ML estimates for known or invented materials (not first-principles results):

1L-MoS2 on a TiS2 electrode
functional: ML-r2SCAN+rVV10 with HSE06 band edges
remark: this method failed a lab check
n-type Schottky barrier height: 1.61 eV

amorphous SiO2/HfO2 interface modified by an oxide layer of 75 at.% Li and 25 at.% Gd on a cation basis
functional: ML-DFT-r2SCAN
remark: a learned potential made the glass; this method failed a lab check; the HfO2 is largely crystalline
V_t shift: -0.772 V

CsO12Se2V3 in P63
functional: ML-DFT-r2SCAN
electron effective mass m*: 10.6 m_e

O6P2Zn in C2/c
functional: ML-DFT-HSE06
optical permittivity ε_opt: 2.68